1. Nb5NiSc4 (space group P4/mmm): ML-DFT (r2SCAN) volumetric mass density 6.07 g/cc